Output of a DFT surrogate for known or invented materials

Nb2GeO6 [P-31m, #162] by ML-B3LYP (remark: without LO-TO splitting) → maximum zone-center phonon frequency (no LO-TO splitting) 738 cm-1
K16Ba3Mo7Cl6O47 [Pm] by ML-r2SCAN (remark: without LO-TO splitting) → maximum zone-center phonon frequency (no LO-TO splitting) 1026 cm-1
La3AlS6 [P21212] by ML-r2SCAN (remark: without LO-TO splitting) → maximum zone-center phonon frequency (no LO-TO splitting) 454 cm-1
tetragonal Y2Ge2O7 by ML-r2SCAN (remark: without LO-TO splitting) → maximum zone-center phonon frequency (no LO-TO splitting) 882 cm-1
RbCa23Hf3TaO32 [Fmm2, #42] by ML-r²SCAN0 (remark: without LO-TO splitting) → maximum zone-center phonon frequency (no LO-TO splitting) 684 cm-1
LuP3O9 [Cc] by ML-r2SCAN (remark: without LO-TO splitting) → maximum zone-center phonon frequency (no LO-TO splitting) 1322 cm-1
KAl2Br7 [P21/c] by ML-r²SCAN+rVV10 (remark: without LO-TO splitting) → maximum zone-center phonon frequency (no LO-TO splitting) 442 cm-1
ordered SnS0.5Se1.5 [P1, #1] by ML-r²SCAN+rVV10 (remark: without LO-TO splitting) → maximum zone-center phonon frequency (no LO-TO splitting) 310 cm-1
Rb5CuO2Te [P4/mmm, #123] by ML-r²SCAN+rVV10 (remark: without LO-TO splitting) → maximum zone-center phonon frequency (no LO-TO splitting) 624 cm-1
W(PO4)H [C2/c, #15] by ML-r²SCAN+U (remark: without LO-TO splitting) → maximum zone-center phonon frequency (no LO-TO splitting) 3011 cm-1
NaPS2 [C2/c, #15] by ML-r2SCAN (remark: without LO-TO splitting) → maximum zone-center phonon frequency (no LO-TO splitting) 513 cm-1
Ba4Nb2O9 [P-3c1, #165] by ML-r2SCAN (remark: without LO-TO splitting) → maximum zone-center phonon frequency (no LO-TO splitting) 747 cm-1
Li2Zr3Pt2AuIn3 [I-4m2, #119] by ML-HSEsol (remark: without LO-TO splitting) → maximum zone-center phonon frequency (no LO-TO splitting) 388 cm-1
Ba2Ga2O5 [Pbca, #61] by ML-r2SCAN (remark: without LO-TO splitting) → maximum zone-center phonon frequency (no LO-TO splitting) 739 cm-1
CaGa2SiS6 [P1] by ML-r2SCAN (remark: without LO-TO splitting) → maximum zone-center phonon frequency (no LO-TO splitting) 524 cm-1
C3H2K2O5 [Ama2, #40] by ML-r2SCAN (remark: without LO-TO splitting) → maximum zone-center phonon frequency (no LO-TO splitting) 2876 cm-1